Approximate values from a learned model for possibly hypothetical materials.

* KAcN₂H₂ [P1̄, no. 2]: ML-r²SCAN theoretical density 5.00 g/cc
* Ca₄SnS₅ [C2/m, no. 12]: ML-r2SCAN+rVV10 energy of the next conduction band above the lowest one 0.55 eV
* KSb [P2₁/c, no. 14]: ML-r2SCAN+rVV10 energy of cohesion 2.41 eV/atom
* Ba₄Ca₃Hf₃Sn₃O₂₈ [F4̄3m, no. 216]: ML-r²SCAN Poisson ratio 0.305